Machine-learning estimates, not calculations

α-quartz SiO2, Fe on Si's site next to Sn on Si's site / ML-predicted HSE06 (remark: shallow levels aren't counted) / +1/0 thermodynamic level (from VBM) 0.92 eV
hexagonal GaN, first-neighbour pair formed by an interstitial Ni atom and an interstitial Cr atom / surrogate HSE06 (remark: shallow levels aren't counted) / position of the +4/+3 level above the VBM 0.07 eV
zinc-blende SiGe in F-43m, Fe on Si's site next to Sb on Si's site, an ordered alloy / ML-estimated HSE06 / binding energy of the neutral pair 0.08 eV
bixbyite Y2O3, Ge on Y's site next to interstitial Co / surrogate HSE06 (remark: shallow levels aren't counted) / ε(+2/0) − E_V 3.28 eV
BN in F-43m, Bi interstitial with charge +1, zinc-blende / ML-estimated r2SCAN / migration barrier 2.6 eV
wurtzite AlN in P63mc, Si substituting for Al next to interstitial C / ML-estimated HSE06 / binding energy evaluated at the valence band's top -2.39 eV
α-Al2O3, Fe on Al's site next to Li on Al's site / ML-HSE06 (remark: shallow levels aren't counted) / transition level above valence band (+2/+1) 0.36 eV
bromellite (BeO), nearest-neighbor pair of silicon replacing a beryllium atom and sulfur substituting for oxygen / ML-predicted HSE06 (remark: shallow levels aren't counted) / -2/-4 ionization level above the VBM 9.32 eV
monoclinic HfO2 in P21/c, Ta on Hf's site next to interstitial Na / surrogate HSE06 (remark: shallow levels aren't counted) / transition level above valence band (+1/0) 4.81 eV
Ag, Zn_Ag + V_Ag complex, fcc / ML-estimated r2SCAN / migration energy 0.6 eV
bixbyite Sc2O3, As on the Sc site paired with a Sc vacancy, q = -1 / ML-predicted r2SCAN / migration enthalpy 2.59 eV
TiSi2 in Fddd, Cl_Si bound to a nearest-neighbour Si vacancy, C54 / ML-estimated r2SCAN / migration barrier 1.16 eV
diamond (C), interstitial C next to interstitial Mn / estimated HSE06 (remark: shallow levels aren't counted) / ε(0/-1) − E_V 4.21 eV
zinc-blende BAs, vacancy on the As sublattice as a nearest neighbour of S substituting for As / surrogate HSE06 (remark: shallow levels aren't counted) / location of ε(+1/0) above the valence band edge 0.48 eV
bulk 2H-MoS2, Al on Mo's site next to N on S's site / surrogate HSE06 (remark: shallow levels aren't counted) / energy of the -2/-3 transition above the valence band top 1.06 eV
AlAs, vacancy-mediated C_As (V_As partner) carrying total charge -2, zinc-blende / ML-HSE06 / migration energy 2.56 eV
InP, Ni_int^0, zinc-blende / surrogate r2SCAN / migration enthalpy 0.74 eV
monoclinic ZrO2 in P21/c, F in place of one O atom next to In in place of one Zr atom / ML-HSE06 / stabilization energy of the pair in F_O(+1) + In_Zr(-1) → F_O–In_Zr(0) 0.48 eV
3C-silicon carbide in F-43m, vacancy-mediated vanadium diffusion on the C sublattice, q=+2 / estimated r2SCAN / migration barrier 5.55 eV
HfZrO4 in Pc, S on O's site next to Zn on Zr's site, an ordered alloy / ML-HSE06 (remark: shallow levels aren't counted) / position of the +4/+2 level above the VBM 1.64 eV
B1 MgO, Cu_Mg-Cr_i complex / ML-estimated HSE06 (remark: shallow levels aren't counted) / 0/-1 ionization level above the VBM 5.46 eV
beta-Si3N4 in P63/m, nearest-neighbor pair of interstitial K and Te on the N site / ML-predicted HSE06 (remark: shallow levels aren't counted) / +2/0 charge-state transition energy above the VBM 3.75 eV
diamond cubic Si in Fd-3m, 1NN complex of an interstitial C atom with the Na_i defect / ML-estimated HSE06 / pair binding energy for a Fermi level at the conduction band's bottom 1.12 eV
GaP in F-43m, Ca migration by the interstitial mechanism, zinc-blende, charge +2 / ML-estimated r2SCAN / migration barrier 1.4 eV
InGaZnO4 in P2/m, V_Ga vacancy beside substitutional Nb on the Zn sublattice, an ordered alloy / ML-estimated HSE06 (remark: shallow levels aren't counted) / transition level below conduction band (+2/+1) 2.34 eV
zinc-blende GaAs in F-43m, interstitial K atom as a nearest neighbour of substitutional Te on the As site / ML-predicted HSE06 / energy lowering upon pairing, Te_As(+1) + K_i(+1) → Te_As–K_i(+2) -0.33 eV
hafnon, HfSiO4, Be on Si's site next to Mo on Si's site / surrogate HSE06 / association energy for Be_Si(-1) + Mo_Si(+2) → Be_Si–Mo_Si(+1) 0.92 eV
hexagonal La2O3, C replacing an O atom next to a Se_O substitution / ML-predicted HSE06 (remark: shallow levels aren't counted) / location of ε(+2/0) above the valence band edge 3.05 eV
β-Ga2O3, one Ag atom in place of a host Ga atom immediately neighbouring a single Ga vacancy / surrogate HSE06 / fixed-charge binding energy (q = +1) 1.4 eV
anatase (TiO2), Hf_Ti-P_O pair / ML-HSE06 / charge-neutral pair binding energy -0.15 eV
bixbyite In2O3, In vacancy beside Be in place of one In atom / ML-HSE06 / neutral-state association energy 1.2 eV
Si2N2O in Cmc21, one Mg atom in place of a host Si atom with a single Ca atom replacing Si as its nearest neighbour / ML-predicted HSE06 / complex binding energy for total charge -2 0.55 eV